Estimates, from a fitted model

Each compound, then its ML-estimated bulk modulus B [GPa]
(CH4)2SbBr6: 9.1
Ti3Si0.32Ge0.68C2: 177
Na2CuCl4: 21.6
NdFeAsO0.89F0.11: 97
HgIn2O4: 155
Pm-3m Al5Ni4Pt0.85S0.15: 162
TlNi: 95
CsLa3CuS3Cl6: 35.6
lithium gallium hydride: 10.0
Bi3TeBr: 33.3
Ti(SnS2)2: 34.2
Sr3Ta2Si3Sn3O20: 107
Al0.91Fe0.09HO2: 126
P-31m Mo2C0.94Ir0.06: 312
Fd-3m Mg0.997Al1.998W0.002Zn0.003O4: 198
RbErSiS4: 28.5
MgLaO2Br: 82
VNbTa: 193
I41/a NbBiSe4: 38.8
Y4Ti5Mn4O22: 165
strontium gadolinium tantalate (Fm-3m): 146
Na2InCoF7: 56
MnFe2: 135
YbRhSi2: 134
CsB4O6F: 39.1
KCS0.75NO0.25: 14.5
K4Nd6W3O20: 104
K6BaZrTi3F24: 30.2
TaIrP: 261
Sr2BeZn2(LaO4)2: 120
NdSmO3: 143
Ca4La3CoO10: 120